{"formula": "2L-NaTaF6", "xc": "ML-r²SCAN+rVV10", "remark": "this method failed a lab check", "interlayer separation energy [J m-2]": 0.28}
{"formula": "2L-CrPS3", "xc": "ML-r²SCAN+rVV10", "remark": "this method failed a lab check", "interlayer separation energy [J m-2]": 0.27}
{"formula": "2L-SrCl2", "xc": "ML-r²SCAN+rVV10", "remark": "this method failed a lab check", "interlayer separation energy [J m-2]": 0.27}
{"formula": "WSe2 bilayer (space group No. 160)", "xc": "ML-r²SCAN+rVV10", "remark": "this method failed a lab check", "interlayer separation energy [J m-2]": 0.35}